# Neural-network predictions for known or invented materials

Task: estimate the ML-DFT (r2SCAN) result for Pd₄AuAl in No. 12.
Answer: plasma frequency 5.85 eV

Task: estimate the ML-DFT (r2SCAN) result for Ti₆Li₃ON₂ in No. 12.
Answer: plasma frequency 2.32 eV

Q: What does ML-DFT (r2SCAN) give for Pd6AlGe in P4/mmm?
A: The plasma frequency is 3.89 eV.

Q: What does ML-r2SCAN+rVV10 give for Ba₂CuHfS₅ in No. 36?
A: The plasma frequency is 1.46 eV.

Q: What does ML-DFT (r2SCAN) give for Sc₆GaAl₃ in No. 11?
A: The plasma frequency is 1.79 eV.

Task: estimate the ML-DFT (r2SCAN) result for Sr₂₄In₇Ga₂₁ in No. 166.
Answer: plasma frequency 1.51 eV

Task: estimate the ML-DFT (r2SCAN) result for Y₅Pt₂Rh in No. 140.
Answer: plasma frequency 2.19 eV

Q: What does ML-DFT (r2SCAN) give for Y₈Be₃AsP₄Pd₈ in No. 187?
A: The plasma frequency is 2.90 eV.

Task: estimate the ML-DFT (r2SCAN) result for MgCoRhSn in No. 216.
Answer: plasma frequency 3.93 eV

Q: What does ML-r2SCAN+rVV10 give for InSnSbSe in No. 160?
A: The plasma frequency is 0.74 eV.

Q: What does ML-DFT (r2SCAN) give for PdSr in Pnma?
A: The plasma frequency is 1.80 eV.

Task: estimate the ML-DFT (r2SCAN) result for Rh₄Ga₃Se₅ in No. 146.
Answer: plasma frequency 1.93 eV

Task: estimate the ML-r2SCAN, from the Fermi surface result for PdPt₃B₂ in No. 6.
Answer: direction-averaged plasma frequency 5.58 eV

Q: What does ML-DFT (r2SCAN) give for La2V2Ge2C in I4/mmm?
A: The plasma frequency is 1.82 eV.

Q: What does ML-DFT (r2SCAN) give for Mg₄IrAu₂ in No. 166?
A: The plasma frequency is 4.92 eV.

Q: What does ML-DFT (r2SCAN) give for ZrNb₄Mg₅ in No. 123?
A: The plasma frequency is 4.04 eV.